# Learned estimates of DFT results for known or invented materials (not first-principles results)

ML-r²SCAN predicts that Hf<sub>2</sub>PdIrGe<sub>2</sub> (space group Pmc2<sub>1</sub>, #26) has a cohesive energy with SOC of 5.88 eV/atom.

ML-r2SCAN+rVV10 gives Y<sub>4</sub>Sn<sub>3</sub> (space group I-43d, #220) a cohesive energy with SOC of 4.78 eV/atom.

ML-r²SCAN gives Mg<sub>3</sub>PdRh<sub>12</sub> (space group P4/mmm, #123) a cohesive energy with SOC of 4.64 eV/atom.

ML-r2SCAN+rVV10 predicts that Li<sub>2</sub>CdSnS<sub>4</sub> (space group Pmn2<sub>1</sub>, #31) has a cohesive energy with SOC of 3.48 eV/atom.

ML-r²SCAN predicts that Ba<sub>3</sub>Ga<sub>4</sub>Al<sub>7</sub> (space group C2/m, #12) has a cohesive energy with SOC of 3.33 eV/atom.

ML-r2SCAN+rVV10 predicts that Ba<sub>2</sub>La<sub>2</sub>Bi<sub>2</sub>P (space group I4/mmm, #139) has a cohesive energy with SOC of 4.17 eV/atom.

ML-r²SCAN gives PdNbY<sub>14</sub> (space group Cmmm, #65) a cohesive energy with SOC of 4.28 eV/atom.

ML-r²SCAN gives Hf<sub>4</sub>Zn<sub>2</sub>Sb<sub>4</sub>Pt<sub>9</sub>Rh (space group Cm, #8) a cohesive energy with SOC of 5.24 eV/atom.